Estimated by a model fitted to DFT

orthorhombic Y3Ge4(001)/hexagonal TaB2(10-11) / ML-estimated r2SCAN+rVV10 / work of separation 2.06 J/m2
hexagonal TaB2(10-12)/cubic NaCl(100) / ML-estimated r2SCAN+rVV10 (remark: this method failed a lab check: work of separation) / work of separation 0.69 J/m2
tetragonal ZrAl3(101)/cubic InP(110) / ML-estimated r2SCAN+rVV10 (remark: this method failed a lab check: work of separation) / work of separation 1.85 J/m2
cubic CaSe(100)/hexagonal SrCuAs(10-10) / ML-estimated r2SCAN+rVV10 / work of separation 0.84 J/m2
I41/a BaMoO4(001) on C2/m Gd3BiO3(100) / ML-estimated r2SCAN+rVV10 / work of separation 1.02 J/m2
Fdd2 Y3Ge5(010) on I4/mcm Hf2Si(101) / ML-estimated r2SCAN+rVV10 / work of separation 2.82 J/m2
CaF2-type NiSi2(111)/β-BeO2H2(001) / ML-estimated r2SCAN+rVV10 (remark: this method failed a lab check: work of separation) / work of separation 0.48 J/m2
tetragonal CoSn2(101)/hexagonal PtSn(10-10) / ML-estimated r2SCAN+rVV10 / work of separation 1.53 J/m2
P4/nmm LaOCl(001) on Pm-3m CsPbBr3(100) / ML-estimated r2SCAN+rVV10 / work of separation 0.36 J/m2
face-centered cubic Th(100)/monoclinic MgV2O6(001) / ML-estimated r2SCAN+rVV10 (remark: this method failed a lab check: work of separation) / work of separation 3 J/m2
fcc Cu(111)/rhombohedral NaNO3(0001) / ML-estimated r2SCAN+rVV10 (remark: this method failed a lab check: work of separation) / work of separation 0.37 J/m2
cubic ScAs(100)/cation-ordered rock-salt Li3NbO4(100) / ML-estimated r2SCAN+rVV10 (remark: this method failed a lab check: work of separation) / work of separation 0.73 J/m2
hexagonal YB2(10-11)/A-Nd2O3(0001) / ML-estimated r2SCAN+rVV10 (remark: this method failed a lab check: work of separation) / work of separation 1.53 J/m2
cubic TiC(100)/cubic Cu3NbSe4(100) / ML-estimated r2SCAN+rVV10 (remark: this method failed a lab check: work of separation) / work of separation 0.88 J/m2
L12 VRh3(110)/C15 PrPt2(111) / ML-estimated r2SCAN+rVV10 / work of separation 4.13 J/m2
scheelite-type CaZnF4(112)/cubic PbS(111) / ML-estimated r2SCAN+rVV10 / work of separation 0.27 J/m2
Ibam V6Si5(110) on R-3m PdCoO2(0001) / ML-estimated r2SCAN+rVV10 / work of separation 5.19 J/m2
Fm-3m PaAs(100) on P6/mmm YSi2(11-20) / ML-estimated r2SCAN+rVV10 / work of separation 1.53 J/m2
I41/amd Mo2N(101) on Fm-3m Au(110) / ML-estimated r2SCAN+rVV10 / work of separation 4.26 J/m2
Fm-3m AgBr(100) on I-43m Li3NbO4(100) / ML-estimated r2SCAN+rVV10 / work of separation 0.36 J/m2
I-42m Cu2ZnSiTe4(001) on I4/mcm SrS2(001) / ML-estimated r2SCAN+rVV10 / work of separation 0.8 J/m2
post-perovskite CaPtO3(011)/cubic ScPtSb(100) / ML-estimated r2SCAN+rVV10 / work of separation 2.33 J/m2
interface between Re(0001) and MoC(10−11) / ML-estimated r2SCAN+rVV10 (remark: this method has passed no lab check, and failed one on pairs that react) / work of separation 4.89 J/m2
cubic La(111)/rhombohedral TiNb3O6(10-11) / ML-estimated r2SCAN+rVV10 (remark: this method failed a lab check: work of separation) / work of separation 2.04 J/m2